| Compound | Symmetry | Functional | Result |
|---|---|---|---|
| rhombohedral CoSi$_{64}$ | R-3m, No. 166 | ML-r²SCAN | stiffness matrix element C$_{13}$ 43 GPa |
| orthorhombic P$_{5}$H$_{4}$ClNO | Fdd2, No. 43 | ML-r2SCAN+rVV10 | VB1–VB2 splitting 0.00 eV |